Estimated by a model fitted to DFT

compound & symmetry & system & method & result \\
\hline
zinc-blende boron nitride & - & lutetium incorporated on the boron sublattice complexed with interstitial vanadium & ML-DFT-HSE06 & binding energy (positive if they attract) (Fermi level at the conduction band's bottom) 1.49 eV \\
wurtzite AlN & P63mc & interstitial Cl next to interstitial Ni & ML-estimated DFT-HSE06 & binding energy (positive if they attract) (Cl_i(+1) + Ni_i(0) → Cl_i–Ni_i(+1)) 0.73 eV \\
monoclinic gallium(III) oxide & - & phosphorus-beryllium pair (P$_{Ga}$–Be$_{i}$) & surrogate DFT-HSE06 & binding energy (positive if they attract) (P_Ga(0) + Be_i(0) → P_Ga–Be_i(0)) 1.13 eV \\
m-hafnia & - & lanthanum-oxygen pair (La$_{Hf}$–O$_{i}$) & estimated DFT-HSE06 & binding energy (positive if they attract) (La_Hf(-1) + O_i(+1) → La_Hf–O_i(0)) 0.92 eV \\
θ-aluminum oxide & C2/m, No. 12 & iron-vacancy pair (Fe$_{Al}$–Va$_{Al}$) & estimated DFT-HSE06 & binding energy (positive if they attract) (Fe_Al(0) + v_Al(+1) → Fe_Al–v_Al(+1)) 0.31 eV \\
zinc telluride & - & niobium-oxygen pair (Nb$_{Zn}$–O$_{Te}$) & estimated DFT-HSE06 & binding energy (positive if they attract) (between neutral defects) 0.39 eV \\
cubic yttria & Ia$\bar{3}$, No. 206 & germanium-indium pair (Ge$_{Y}$–In$_{Y}$) & surrogate DFT-HSE06 & binding energy (positive if they attract) (Ge_Y(-2) + In_Y(0) → Ge_Y–In_Y(-2)) 0.17 eV \\
silicon & - & palladium-copper pair (Pd$_{Si}$–Cu$_{i}$) & ML-estimated DFT-HSE06 & binding energy (positive if they attract) (Pd_Si(0) + Cu_i(+1) → Pd_Si–Cu_i(+1)) 0.5 eV \\
2H-molybdenum disulphide & - & magnesium-sulfur pair (Mg$_{Mo}$–S$_{Mo}$) & surrogate DFT-HSE06 & binding energy (positive if they attract) (between neutral defects) 1.13 eV \\
Si2N2O & Cmc21 & O on N's site next to S on N's site & ML-predicted DFT-HSE06 & binding energy (positive if they attract) (O_N(-1) + S_N(+1) → O_N–S_N(0)) 1.49 eV \\
InGaZnO4 & P2/m & Sn on In's site next to Zr on Zn's site, an ordered alloy & ML-DFT-HSE06 & binding energy (positive if they attract) (between neutral defects) -0.51 eV \\
rutile germania & - & niobium-vacancy pair (Nb$_{Ge}$–Va$_{Ge}$) & surrogate DFT-HSE06 & binding energy (positive if they attract) (Fermi level at the valence band's top) 0.93 eV \\
indium(III) phosphide & - & oxygen-nickel pair (O$_{P}$–Ni$_{i}$) & surrogate DFT-HSE06 & binding energy (positive if they attract) (O_P(+1) + Ni_i(0) → O_P–Ni_i(+1)) 0.44 eV \\
cubic indium(III) oxide & - & antimony-oxygen pair (Sb$_{In}$–O$_{i}$) & ML-predicted DFT-HSE06 & binding energy (positive if they attract) (Fermi level at the conduction band's bottom) 1.92 eV \\
zinc(II) oxide & - & silver-arsenic pair (Ag$_{Zn}$–As$_{O}$) & ML-predicted DFT-HSE06 & binding energy (positive if they attract) (between neutral defects) 1.24 eV \\
gallium(III) arsenide & - & cadmium-nickel pair (Cd$_{Ga}$–Ni$_{i}$) & surrogate DFT-HSE06 & binding energy (positive if they attract) (between neutral defects) 0.73 eV \\
tetragonal rutile stannic oxide & - & lanthanum-silicon pair (La$_{Sn}$–Si$_{Sn}$) & ML-estimated DFT-HSE06 & binding energy (positive if they attract) (La_Sn(0) + Si_Sn(0) → La_Sn–Si_Sn(0)) 1.02 eV \\
wurtzite GaN & P63mc & Hf on Ga's site next to Mn on Ga's site & ML-DFT-HSE06 & binding energy (positive if they attract) (Hf_Ga(+1) + Mn_Ga(0) → Hf_Ga–Mn_Ga(+1)) 0.22 eV \\
2H-WSe2 & P63/mmc & Hf on W's site next to Nb on W's site & ML-DFT-HSE06 & binding energy (positive if they attract) (Hf_W(-2) + Nb_W(-1) → Hf_W–Nb_W(-3)) -0.99 eV \\
rhombohedral LAO & - & chlorine-nickel pair (Cl$_{O}$–Ni$_{i}$) & ML-estimated DFT-HSE06 & binding energy (positive if they attract) (Cl_O(+1) + Ni_i(+2) → Cl_O–Ni_i(+3)) -0.07 eV \\
CuAu-I ordered GaInAs$_2$ & - & carbon-iron pair (C$_{As}$–Fe$_{Ga}$), alloy in an ordered configuration & ML-DFT-HSE06 & binding energy (positive if they attract) (C_As(-1) + Fe_Ga(0) → C_As–Fe_Ga(-1)) 0.06 eV \\
zinc-blende ZnS & F$\bar{4}$3m, No. 216 & bromine-magnesium pair (Br$_{S}$–Mg$_{Zn}$) & estimated DFT-HSE06 & binding energy (positive if they attract) (Fermi level at the conduction band's bottom) 0.24 eV \\
monoclinic zirconium dioxide & - & magnesium-yttrium pair (Mg$_{Zr}$–Y$_{Zr}$) & ML-estimated DFT-HSE06 & binding energy (positive if they attract) (Mg_Zr(+1) + Y_Zr(0) → Mg_Zr–Y_Zr(+1)) 0.9 eV \\
beta-silicon nitride & - & magnesium-sulfur pair (Mg$_{Si}$–S$_{N}$) & ML-estimated DFT-HSE06 & binding energy (positive if they attract) (Mg_Si(0) + S_N(+1) → Mg_Si–S_N(+1)) 1.55 eV \\